Output of a DFT surrogate for real and hypothetical materials:

formula & space group & method & estimated excess of the optical onset over the energy gap [eV] \\
\hline
Na$_3$YBi$_2$Se$_6$ & C2/m & ML-r2SCAN shifted to the HSE06 gap + spin-orbit coupling & 0.234 \\